Estimates, from a fitted model

For each compound: ML-estimated a lattice parameter [Å]; ML-estimated formation enthalpy [eV/atom]; ML-estimated thermal conductivity λ [W/(m K)]
Cu3TaMn3S (R3m, rhombohedral): 5.927 -0.23 8.3
Eu4LiCl3C3O6 (P63/mmc, hexagonal): 6.47 -2.4 2.02
Hf2PC (P63/mmc, hexagonal): 3.387 -1.3 26.4
Eu3Cd2Cu2P4 (P-3m1, trigonal): 4.180 -0.9 2.30
BaAg2F4 (I4/mmm): 5.721 -2.4 0.83
BaPdGa3 (I4mm, tetragonal): 4.585 -0.63 20.4
HfSmAu (I4mm, tetragonal): 4.873 -0.57 9.4
Ba2FeCrO6 (Fm-3m, cubic): 7.58 -2.5 2.96
Sc2CoSi2Ir5 (P4/mbm): 8.71 -0.9 5.7
LuRu4P12 (Im-3): 8.01 -0.66 6.7
Cl2IrH6 (Fm-3m): 7.95 -0.33 2.26
Mg2IrB2 (I4/mmm, tetragonal): 4.658 -0.35 23.8
Cs3Sr4C3O9F5 (P63mc, hexagonal): 6.50 -2.8 0.91
KO2Tb (R-3m, rhombohedral): 3.455 -3.0 4.72
KCuMnS1.88Te0.12 (I4/mmm): 4.272 -1.0 1.42
K8SnAs4 (Fd-3m, cubic): 11.05 -0.57 0.83
GePS4 (I41md): 7.64 -0.37 2.81
Sr3Bi0.95Pb0.05N (Pm-3m, cubic): 5.253 -1.0 1.54
MgBi2S4 (Fd-3m, cubic): 9.87 -0.68 1.10
AuLaS (P63/mmc, hexagonal): 4.423 -1.6 1.51
CaMg2Ge2 (I4/mmm, tetragonal): 4.439 -0.47 7.0
LuYb3Ba2O8 (Pn-3m, cubic): 7.05 -3.6 2.62
Sr3GdB3O9 (P63cm, hexagonal): 9.76 -3.3 2.01
LiCuBO3 (P-6, hexagonal): 7.51 -2.0 4.86